Estimates, from a fitted model

The ML-estimated E_g of CdAgAsS4 is 1.92 eV.
Per our discussion, Dy3Al0.5Se0.1Si0.9O7 has an ML-estimated band-gap energy of 6.29 eV.